compound; functional; remark; electron barrier [eV]
a-Er0.9Si0.1O1.13Sb0.28/GaN stack; ML-r²SCAN with hybrid band edges; "a learned potential made the glass; this method failed a lab check; 4f levels left out"; 1.1
a-Al0.7Si0.3ON0.43/Si stack; ML-r²SCAN with hybrid band edges; "a learned potential made the glass; this method failed a lab check"; 1.5